Machine-learning estimates, not calculations

formula; theory; remark; work of separation [J/m²]
P4/mmm FeNi(101) on Pm-3m BaSnO3(100); estimated r²SCAN+rVV10; this method failed a lab check: work of separation; 2.2
I-42d CuAlSe2(101) on I4/mmm Sr2ZnN2(001); estimated r²SCAN+rVV10; -; 0.63
Pm-3n V3Sn(110) on P6/mmm NbAu2(10-11); estimated r²SCAN+rVV10; -; 4.35
P6_3/mmc Mg(0001) on Fddd RuGa2(010); estimated r²SCAN+rVV10; this method failed a lab check: work of separation; 2.19
Fm-3m HoN(100) on P6_3/mmc CaIn2P2(0001); estimated r²SCAN+rVV10; -; 1.2
Fm-3m TiC(100) on R-3m Bi(01-15); estimated r²SCAN+rVV10; -; 0.85
SrO(001) with a Co(0001) overlayer; estimated r²SCAN+rVV10; this method failed a lab check: a work of adhesion's change between two substrates; 1.03
Fd-3m YPt2(100) on P63/mmc Ti2AlN(0001); estimated r²SCAN+rVV10; -; 4.06
R-3m PtCoO2(01-12) on P21/c TlAsS2(001); estimated r²SCAN+rVV10; this method failed a lab check: work of separation; 0.9
Pm-3m NbIr3(100) on Im-3m Mo(110); estimated r²SCAN+rVV10; -; 5.79
Fd-3m PrPt2(110) on Pna2_1 CdP2(100); estimated r²SCAN+rVV10; this method failed a lab check: work of separation; 1.87
F-43m NiMnSb(100) on P-3m1 CaMg2Bi2(0001); estimated r²SCAN+rVV10; this method failed a lab check: work of separation; 1.75
R-3m CdCN2(11-20) on Fd-3m Ge(110); estimated r²SCAN+rVV10; -; 1.11
P2_1/m ZrTe3(001) on I4/mmm Cs2HgO2(001); estimated r²SCAN+rVV10; this method failed a lab check: work of separation; 0.3
P2_1/c Pt5Se4(001) on P4/mcc TaTe4(100); estimated r²SCAN+rVV10; -; 0.7
I4/mcm Ta2Ni(110) on P6/mmm YGa2(0001); estimated r²SCAN+rVV10; -; 3.76